Surrogate-model predictions

estimated r2SCAN+rVV10 gives the VH2(111)/Ti2GaN(0001) interface a work of separation of 4.59 J/m².
estimated r2SCAN+rVV10 gives the TaC(100)/Li2O(111) interface (remark: this method failed a lab check: work of separation) a work of separation of 0.68 J/m².
estimated r2SCAN+rVV10 gives the Sb2Te(0001)/NiSb(10-11) interface a work of separation of 1.14 J/m².
estimated r2SCAN+rVV10 predicts that the LuMg(110)/Ag(111) interface has a work of separation of 2.43 J/m².
estimated r2SCAN+rVV10 gives the Ti2AlC(0001)/CaBr2(010) interface (remark: this method failed a lab check: work of separation) a work of separation of 1.02 J/m².
estimated r2SCAN+rVV10 predicts that the YCuS2(100)/Cu2MgSiSe4(010) interface has a work of separation of 0.71 J/m².
estimated r2SCAN+rVV10 predicts that the KI(110)/WSe2(0001) interface has a work of separation of 0.21 J/m².
estimated r2SCAN+rVV10 predicts that the WB2(10-12)/NdSe(100) interface has a work of separation of 2.1 J/m².
estimated r2SCAN+rVV10 predicts that the YGe(010)/Ca(100) interface has a work of separation of 1.5 J/m².
estimated r2SCAN+rVV10 predicts that the TaSb2(001)/Ti5Se4(110) interface has a work of separation of 1.75 J/m².
estimated r2SCAN+rVV10 predicts that the PtIn2(110)/BaBiO3(010) interface (remark: this method failed a lab check: work of separation) has a work of separation of 1.68 J/m².
estimated r2SCAN+rVV10 predicts that the V(100)/HgCdTe2(100) [zincblende (110)] interface (remark: this method failed a lab check: work of separation) has a work of separation of 2.16 J/m².